Q: What does ML-r2SCAN give for Pt5Mg4 (#139)?
A: The plasma frequency is 4.98 eV.